Estimated by a model fitted to DFT

Compound, Method, Remark, Ideal work of separation [J/m2]
Pnma NiSi(011) on P-3m1 MgBr2(0001), ML-r2SCAN+rVV10, this method failed a lab check: work of separation, 0.25
Ti(0001) on PtCoO2(11−20) (delafossite structure), ML-r2SCAN+rVV10, "this method has passed no lab check, and failed one on pairs that react", 5.2
orthorhombic perovskite-type NaTaO₃(120) with an Ir(111) overlayer, ML-r2SCAN+rVV10, this method failed a lab check: a work of adhesion's change between two substrates, 1.03
Pm-3m HfIr3(100) on I41/amd Sn(110), ML-r2SCAN+rVV10, -, 3.87
monoclinic Cu₂SiS₃(010) deposited on β-Mg₂Si(110), ML-r2SCAN+rVV10, -, 0.95
Pmmn Cu3Sn(001) on Im-3m Fe(100), ML-r2SCAN+rVV10, -, 2.9
orthorhombic InVO₄(011) deposited on tetragonal BaWO₄(001), ML-r2SCAN+rVV10, -, 1.03
P63/mmc Pm(0001) on Cmcm VB(010), ML-r2SCAN+rVV10, -, 3.62